Q: What does ML-DD-RSH-CAM give for an O vacancy defect in BaIn$_{2}$O$_{4}$ (Pnma, no. 62) (remark: further charges may be stable)?
A: The ε(+/0) − E$_{v}$ is 3.58 eV.

Q: What does ML-r²SCAN with HSE06 band edges give for an Al dopant on a Mg site in MgZn$_{7}$O$_{8}$ (P3m1, no. 156) (remark: further charges may be stable)?
A: The ε(+/0) − E$_{v}$ is 2.78 eV.

Task: estimate the ML-r²SCAN with HSE06 band edges result for Bi vacancy in Cs3RbNa2Bi2 (P321) (remark: further charges may be stable).
Answer: ε(+/0) − E$_{v}$ 0.74 eV

Task: estimate the ML-HSE result for F vacancy in Tl2PdF6 (Fm-3m) (remark: further charges may be stable).
Answer: ε(+/0) − E$_{v}$ 1.14 eV

Q: What does ML-DD-RSH-CAM give for a Zr dopant on a Sc site in Sc$_{3}$InS$_{6}$ (Cmc2$_{1}$, no. 36) (remark: further charges may be stable)?
A: The ε(+/0) − E$_{v}$ is 2.52 eV.

Task: estimate the ML-HSE result for a N dopant on a C site in carborundum (P6$_{3}$mc, no. 186) (remark: further charges may be stable).
Answer: ε(+/0) − E$_{v}$ 2.94 eV

Task: estimate the ML-r²SCAN with HSE06 band edges result for an interstitial H atom in Lu$_{2}$Ti$_{4}$O$_{11}$ (C2/c, no. 15) (remark: further charges may be stable).
Answer: ε(+/0) − E$_{v}$ 4.02 eV

Q: What does ML-DD-RSH-CAM give for antisite Se on the Hg sublattice in HgBeSe$_{2}$ (I$\bar{4}$2d, no. 122) (remark: further charges may be stable)?
A: The ε(+/0) − E$_{v}$ is 0.56 eV.

Task: estimate the ML-r²SCAN with HSE06 band edges result for an O self-interstitial in barium tungsten oxide (I4$_{1}$/a, no. 88) (remark: further charges may be stable).
Answer: ε(+/0) − E$_{v}$ 1.00 eV

Q: What does ML-r²SCAN with HSE06 band edges give for a N dopant on an O site in gallium(III) iodate (P6$_{3}$, no. 173) (remark: further charges may be stable)?
A: The ε(+/0) − E$_{v}$ is 1.63 eV.

Task: estimate the ML-HSE result for a Sb dopant on a Sc site in Sc$_{2}$GeS$_{4}$ (Fd$\bar{3}$m, no. 227) (remark: further charges may be stable).
Answer: ε(+/0) − E$_{v}$ 0.32 eV

Task: estimate the ML-HSE result for a Br dopant on an O site in ThZr$_{2}$GeO$_{8}$ (C2, no. 5) (remark: further charges may be stable).
Answer: ε(+/0) − E$_{v}$ 4.89 eV

Task: estimate the ML-r²SCAN with HSE06 band edges result for a Rb dopant on an O site in Hf$_{7}$ZrO$_{16}$ (P$\bar{1}$, no. 2) (remark: further charges may be stable).
Answer: ε(+/0) − E$_{v}$ 4.24 eV

Task: estimate the ML-r²SCAN with HSE06 band edges result for an Ag self-interstitial in AcAgSe$_{2}$ (C2/m, no. 12) (remark: further charges may be stable).
Answer: ε(+/0) − E$_{v}$ 2.09 eV

Q: What does ML-HSE give for an Al dopant on a Mg site in Mg$_{2}$HgCdS$_{4}$ (I$\bar{4}$2m, no. 121) (remark: further charges may be stable)?
A: The ε(+/0) − E$_{v}$ is 2.58 eV.

Task: estimate the ML-HSE result for an O dopant on a F site in barium zinc fluoride (Cmc2$_{1}$, no. 36) (remark: further charges may be stable).
Answer: ε(+/0) − E$_{v}$ 0.82 eV

Task: estimate the ML-HSE result for Al on As's site in Sr3Al2As4 (Pnnm) (remark: further charges may be stable).
Answer: ε(+/0) − E$_{v}$ 0.31 eV

Task: estimate the ML-HSE result for antisite Nd on the Sr sublattice in SrNdSbS (R3m, no. 160) (remark: further charges may be stable; 4f levels left out).
Answer: ε(+/0) − E$_{v}$ 0.56 eV

Q: What does ML-HSE give for a P dopant on a Si site in ZnBeSi$_{2}$N$_{4}$ (I$\bar{4}$, no. 82) (remark: further charges may be stable)?
A: The ε(+/0) − E$_{v}$ is 4.71 eV.

Task: estimate the ML-HSE result for Ti on Dy's site in Dy2O3 (Ia-3) (remark: further charges may be stable; 4f levels left out).
Answer: ε(+/0) − E$_{v}$ 3.61 eV

Task: estimate the ML-r²SCAN with HSE06 band edges result for a Si dopant on an Al site in Ga$_{3}$AlAs$_{4}$ (P$\bar{4}$3m, no. 215) (remark: further charges may be stable).
Answer: ε(+/0) − E$_{v}$ 1.66 eV

Task: estimate the ML-HSE result for an O self-interstitial in C$_{17}$H$_{18}$O$_{2}$ (P2$_{1}$, no. 4) (remark: further charges may be stable).
Answer: ε(+/0) − E$_{v}$ 0.30 eV

Q: What does ML-HSE give for antisite Se on the Ga sublattice in thallium gallium selenide (Cc, no. 9) (remark: further charges may be stable)?
A: The ε(+/0) − E$_{v}$ is 0.53 eV.

Q: What does ML-DD-RSH-CAM give for an O self-interstitial in K$_{5}$SbO$_{4}$F$_{2}$ (Amm2, no. 38) (remark: further charges may be stable)?
A: The ε(+/0) − E$_{v}$ is 2.90 eV.